Neural-network predictions for real and hypothetical materials (not first-principles results).

- Ti3Pd5 on AlGaN2(000-1): ML-r2SCAN with HSE06 band edges (remark: this method failed a lab check) electron barrier 1.80 eV
- CuZn/ZnO(000-1) Schottky contact: ML-r2SCAN with HSE06 band edges (remark: this method failed a lab check) electron barrier 0.08 eV
- RhSi/AlGaN2(000-1) Schottky contact: ML-r2SCAN with HSE06 band edges (remark: this method failed a lab check) electron barrier 1.53 eV
- YPt3/3C-SiC(001) Schottky contact: ML-r2SCAN with HSE06 band edges (remark: this method failed a lab check) electron barrier 0.65 eV
- Pt2Sn3/InGaP2(110) Schottky contact: ML-r2SCAN with HSE06 band edges (remark: this method failed a lab check) electron barrier 0.98 eV
- IrSn2/GaN(0001) Schottky contact: ML-r2SCAN with HSE06 band edges (remark: this method failed a lab check) electron barrier 0.84 eV
- ZrAl3 on AlGaN2(000-1): ML-r2SCAN with HSE06 band edges (remark: this method failed a lab check) electron barrier 1.47 eV
- ErBi/InGaP2(001) Schottky contact: ML-r2SCAN with HSE06 band edges (remark: this method failed a lab check; 4f levels left out) electron barrier 0.66 eV
- Cr3Si on 4H-SiC(0001): ML-r2SCAN with HSE06 band edges (remark: this method failed a lab check) electron barrier 1.23 eV
- AuSn/O-terminated diamond(001) Schottky contact: ML-r2SCAN with HSE06 band edges (remark: this method failed a lab check) electron barrier 3.09 eV
- Mg2Au on 3C-SiC(001): ML-r2SCAN with HSE06 band edges (remark: this method failed a lab check) electron barrier 0.47 eV
- V2C/AlGaSb2(110) Schottky contact: ML-r2SCAN with HSE06 band edges (remark: this method failed a lab check) electron barrier 0.32 eV
- Ru2P/Ge(111) Schottky contact: ML-r2SCAN with HSE06 band edges (remark: this method failed a lab check) electron barrier 0.57 eV
- NiB/6H-SiC(0001) Schottky contact: ML-r2SCAN with HSE06 band edges (remark: this method failed a lab check) electron barrier 1.47 eV
- NiSi/SiGe(110) Schottky contact: ML-r2SCAN with HSE06 band edges (remark: this method failed a lab check) electron barrier 0.70 eV
- YNi/AlN(000-1) Schottky contact: ML-r2SCAN with HSE06 band edges (remark: this method failed a lab check) electron barrier 2.18 eV
- TiGa3 on SiGe(001): ML-r2SCAN with HSE06 band edges (remark: this method failed a lab check) electron barrier 0.57 eV
- CuAl on CdS(000-1): ML-r2SCAN with HSE06 band edges (remark: this method failed a lab check) electron barrier 0.15 eV
- Ir2P/ZnO(000-1) Schottky contact: ML-r2SCAN with HSE06 band edges (remark: this method failed a lab check) electron barrier 0.26 eV
- NiB/β-Ga2O3(100) Schottky contact: ML-r2SCAN with HSE06 band edges (remark: this method failed a lab check) electron barrier 0.36 eV
- TaPd2/AlGaN2(000-1) Schottky contact: ML-r2SCAN with HSE06 band edges (remark: this method failed a lab check) electron barrier 2.13 eV
- NiB/SiGe(110) Schottky contact: ML-r2SCAN with HSE06 band edges (remark: this method failed a lab check) electron barrier 0.69 eV
- Pd2Ga/Si(001) Schottky contact, with interfacial C: ML-r2SCAN with HSE06 band edges (remark: this method failed a lab check) electron barrier 0.64 eV
- LaC2/Si(110) Schottky contact: ML-r2SCAN with HSE06 band edges (remark: this method failed a lab check) electron barrier 0.45 eV
- YSe/In2AsP(001) Schottky contact: ML-r2SCAN with HSE06 band edges (remark: this method failed a lab check) electron barrier -0.10 eV
- Sc/β-Ga2O3(001) Schottky contact: ML-r2SCAN with HSE06 band edges (remark: this method failed a lab check) electron barrier -0.05 eV
- Ni3B/6H-SiC(0001) Schottky contact: ML-r2SCAN with HSE06 band edges (remark: this method failed a lab check) electron barrier 1.16 eV
- NbIr3/6H-SiC(0001) Schottky contact: ML-r2SCAN with HSE06 band edges (remark: this method failed a lab check) electron barrier 1.68 eV
- TaS2/ZnTe(001) Schottky contact: ML-r2SCAN with HSE06 band edges (remark: this method failed a lab check) electron barrier 1.55 eV
- Fe/β-Ga2O3(100) Schottky contact: ML-r2SCAN with HSE06 band edges (remark: this method failed a lab check) electron barrier 0.34 eV
- YGa/ZnS(001) Schottky contact: ML-r2SCAN with HSE06 band edges (remark: this method failed a lab check) electron barrier 0.81 eV
- Lu5Si3/ZnO(000-1) Schottky contact: ML-r2SCAN with HSE06 band edges (remark: this method failed a lab check) electron barrier -0.13 eV